- melt-quenched amorphous Te81Si16Ge3: ML-r2SCAN+rVV10 (remark: a learned potential made the glass) mass density (ρ) 5.05 g/cc
- melt-quenched amorphous Te66Si34: an ML model of a learned potential mass density (ρ) 4.22 g/cc
- BaCoOSe(010) surface in C2, #5, from the bulk band edges: ML-r²SCAN E_vac − E_VBM 4.13 eV
- melt-quenched amorphous HfO2-Ta2O5-GeO2 (molar ratio 45.1:22:32.9): ML-r2SCAN+rVV10 (remark: a learned potential made the glass) mass density (ρ) 7.21 g/cc
- Al0.4375Ga0.5625As0.75P0.25/In0.1875Al0.3125Ga0.5As heterojunction on a (001) GaAs substrate: ML-HSE06 with spin–orbit coupling (remark: this method failed a lab check) valence band offset of Al0.4375Ga0.5625As0.75P0.25 with respect to In0.1875Al0.3125Ga0.5As -0.23 eV
- SrCaMgSbAs(100) surface in Cmc21, #36, from the bulk band edges: ML-r2SCAN+rVV10 E_vac − E_VBM 3.97 eV
- Cu2GaSe2S in Cc, #9: ML-r²SCAN Drude plasma frequency 2.63 eV
- Ba5AlNp2O11 in Pnma, #62: ML-r²SCAN estimated energy band gap 1.14 eV
- Hg4BeSe5 in I-4, #82, Te at an interstitial site: an ML model of the study of a defect (r2SCAN+rVV10, against HSE06's band edges) (remark: further charges may be stable) ΔH_f of the defect at E_F = E_VBM + E_g/2 in its most favorable growth limit 1.67 eV
- Au6PtGaP(001) surface in C2, #5: ML-r²SCAN E_surf 0.76 J/m2
- SrHgS2 in Pna21, #33: ML-r²SCAN ΔE_f -1.24 eV/atom
- Tl2PbTiSe4(310) surface in C2/c, #15: ML-r2SCAN+rVV10 E_surf 0.32 J/m2
- Mg3ZnO4 in Cm, N on O's site: ML-r2SCAN with HSE06 band edges (remark: further charges may be stable) (+/0) CTL above the VBM 0.92 eV
- sodium chromium pyrophosphate in C2, #5: ML-r2SCAN+U and HSE06 ε(0) 8.2
- Pm-3m Ti3AlN(100) on Pm-3m KMgF3(100): ML-r2SCAN+rVV10 (remark: this method failed a lab check) work per unit area to separate the interface into two free surfaces 1.29 J/m2
- Ba2Zn3 in Immm: ML-r²SCAN estimated energy band gap 0.00 eV
- indium in aluminum at 800 K: ML-r²SCAN GB segregation free energy -0.50 eV
- Ba2SbO4(110) surface in I4/mmm, #139: ML-PBEsol WF 3.36 eV
- amorphous Si61Al28Y7Ti4 oxynitride with 28% N: ML-r²SCAN (remark: a learned potential made the glass) form. energy -2.45 eV/atom
- melt-quenched amorphous S67Ge26Sb7: an ML model of a learned potential mass density (ρ) 2.67 g/cc
- Zn0.3125Cd0.6875Se/Zn0.75Mg0.25Se heterojunction on a (001) InP substrate: ML-HSE06 with spin–orbit coupling (remark: this method failed a lab check) conduction band offset of Zn0.75Mg0.25Se with respect to Zn0.3125Cd0.6875Se 0.64 eV
- β-Al1.5Ga0.5O3/β-Al1.25Ga0.75O3 heterojunction on a (001) β-Ga2O3 substrate: an ML model of a dielectric-dependent hybrid with spin–orbit coupling (remark: this method failed a lab check) valence band offset of β-Al1.5Ga0.5O3 with respect to β-Al1.25Ga0.75O3 -0.08 eV
- Rb4Si5O12 in P42/n, #86, temperature: 300: ML-r2SCAN+rVV10 mean κ_lat at 300 K with no phonon–isotope scattering (r2SCAN phonon BTE) 1.22 W m⁻¹ K⁻¹
- PbTcO4Cl in Pmn21: ML-r²SCAN ε(0) 20.4